Estimated by a model fitted to DFT

According to surrogate HSE06 hybrid DFT, the (Ni_i–Sc_C) defect complex in 3C-SiC (F-43m, #216) has an Eb for Sc_C× + Ni_i× ⇌ (Sc_C-Ni_i)× (positive means attraction) of 1.14 eV.